# Estimates from a network trained on simulations

Formula; Space group; System; Method; Result
Bi₄Al₂Se₉; P-3c1, #165; -; ML-r2SCAN+rVV10; isotopically pure average lattice thermal conductivity at room temperature (r2SCAN, BTE) 0.84 W/mK
CdInAlS4; I-4; at 300 K; ML-r2SCAN+rVV10; isotopically pure lattice thermal conductivity 6.0 W/mK
CrGeWS6; Cmcm; at 300 K; ML-r2SCAN+U; isotopically pure lattice thermal conductivity 27.3 W/mK
BaHgOF₄; Fdd2, #43; at 300 kelvin; ML-r2SCAN+U; isotopically pure lattice thermal conductivity 0.81 W/mK
InMo₂AuO₈; I4/mmm, #139; at 300 kelvin; ML-r2SCAN+rVV10; isotopically pure lattice thermal conductivity 1.36 W/mK
La₃TiO₆; P2, #3; at 300 kelvin; ML-r2SCAN+U; isotopically pure lattice thermal conductivity 2.66 W/mK
Mg₂ScVO₆; R3, #146; at 300 kelvin; ML-r²SCAN; isotopically pure lattice thermal conductivity 5.6 W/mK
CuTiVO₆; C2/c, #15; at 300 kelvin; ML-r2SCAN+U; isotopically pure lattice thermal conductivity 4.3 W/mK